a-Fe-B-Ta-C (23 at.% B, 22 at.% Ta and 5 at.% C, balance Fe) / ML-r2SCAN meta-GGA (remark: a learned potential made the glass; the modulus is about 15% above a fully relaxed glass's) / Young's modulus of elasticity: 195 GPa
SrCaMn₂Ge₂O₈ in P4̄2m, no. 111 / ML-r²SCAN+U (remark: without LO-TO splitting) / highest Γ-point phonon frequency: 814 cm-1